Estimates for ideal, clean interfaces

Task: estimate the ML-estimated r2SCAN+rVV10 result for the Mo(100) [Im-3m]/WB2(0001) [P6_3/mmc] interface.
Answer: work of separation 5.5 J/m²

Q: What does ML-estimated r2SCAN+rVV10 give for the V(110) [Im-3m]/AuZn(100) [Pm-3m] interface?
A: The work of separation is 3.56 J/m².

Q: What does ML-estimated r2SCAN+rVV10 give for the CuAu3(100) [Pm-3m]/Ru(10-10) [P6_3/mmc] interface?
A: The work of separation is 3.89 J/m².

Task: estimate the ML-estimated r2SCAN+rVV10 result for R-3c Zr3O(10-11) on Pnma Cr3C2(001).
Answer: work of separation 3.92 J/m²

Q: What does ML-estimated r2SCAN+rVV10 give for Fd-3m LuIr2(100) on R-3c LaAlO3(01-12) (remark: this method failed a lab check: work of separation)?
A: The work of separation is 2.63 J/m².

Task: estimate the ML-estimated r2SCAN+rVV10 result for the Ti2N(110) [P4_2/mnm]/LaMg(100) [Pm-3m] interface.
Answer: work of separation 2.16 J/m²

Q: What does ML-estimated r2SCAN+rVV10 give for the UO3(100) [Pm-3m]/BaMoO4(001) [I4_1/a] interface?
A: The work of separation is 1.05 J/m².

Q: What does ML-estimated r2SCAN+rVV10 give for Ce(111) on a HfO2(001) (baddeleyite type) substrate (remark: this method failed a lab check: a work of adhesion's change between two substrates)?
A: The work of separation is 2.11 J/m².

Task: estimate the ML-estimated r2SCAN+rVV10 result for the CoAl(110) [Pm-3m]/PtSn(10-11) [P6_3/mmc] interface.
Answer: work of separation 2.84 J/m²

Task: estimate the ML-estimated r2SCAN+rVV10 result for Pm-3m LuMg(110) on I4/mmm ZrAl3(001).
Answer: work of separation 2.61 J/m²

Q: What does ML-estimated r2SCAN+rVV10 give for the Co(111) [Fm-3m]/PtSi(101) [Pnma] interface?
A: The work of separation is 3.6 J/m².

Task: estimate the ML-estimated r2SCAN+rVV10 result for the SrSn(001) [Cmcm]/SrCO3(001) [Pnma] interface (remark: this method failed a lab check: work of separation).
Answer: work of separation 0.81 J/m²